ordered InAs0.5Sb0.5 [P-4m2, no. 115], Sb self-interstitial
functional: ML-r2SCAN with HSE06 band edges
remark: further charges may be stable
transition level above valence band (0/-1): 0.38 eV

ordered Cd0.5Zn0.5Se [P-4m2, no. 115], F replacing Se
functional: ML-hybrid DFT (HSE06)
remark: further charges may be stable
transition level above valence band (0/-1): 1.70 eV

SrZnTe4 [P4/nbm], N on Te's site
functional: ML-r2SCAN+rVV10 with HSE06 band edges
remark: further charges may be stable
transition level above valence band (0/-1): 0.00 eV

InBrCl6 [P21, no. 4], Cl monovacancy
functional: ML-r2SCAN+rVV10 with HSE06 band edges
remark: further charges may be stable
transition level above valence band (0/-1): 1.97 eV

MgBaAsF [P4/nmm, no. 129], Cd replacing Mg
functional: ML-DD-RSH-CAM
remark: further charges may be stable
transition level above valence band (0/-1): 2.41 eV

Zr2O5H2 [P21/c, no. 14], H monovacancy
functional: ML-DD-RSH-CAM
remark: further charges may be stable
transition level above valence band (0/-1): 2.54 eV

triclinic V2Mg2O7, Si replacing vanadium
functional: ML-r2SCAN with HSE06 band edges
remark: further charges may be stable
transition level above valence band (0/-1): 1.64 eV

Ag2B2SSe3 [C2, no. 5], Ag monovacancy
functional: ML-hybrid DFT (HSE06)
remark: further charges may be stable
transition level above valence band (0/-1): 0.06 eV

Be5SeO4 [I-4m2, no. 119], Se-on-Be antisite
functional: ML-hybrid DFT (HSE06)
remark: further charges may be stable
transition level above valence band (0/-1): 3.06 eV

YAgSe2 [R-3m, no. 166], Nb replacing Se
functional: ML-r2SCAN with HSE06 band edges
remark: further charges may be stable
transition level above valence band (0/-1): 1.25 eV

Mg3BeTe4 [P-43m], Li on Mg's site
functional: ML-hybrid DFT (HSE06)
remark: further charges may be stable
transition level above valence band (0/-1): 0.50 eV

TaBr2F2 [Immm, no. 71], Se replacing F
functional: ML-hybrid DFT (HSE06)
remark: further charges may be stable
transition level above valence band (0/-1): 1.58 eV